| compound | symmetry | method | resistivity at 300 K [μΩ cm] |
|---|---|---|---|
| Ni6IrCu | P4/mmm | ML-r2SCAN | 8 |
| rhombohedral Au24Pd5Na5C36 | R3m, rhombohedral | ML-r2SCAN | 27 |